At the ML-r2SCAN level, Y3Sb5 in Cmcm, #63 shows a K0 of 63 GPa.

At the ML-r2SCAN+rVV10 level, GaP(110) on Li2Te(111) (remark: this method failed a lab check) shows a work of separation of 0.32 J/m^2.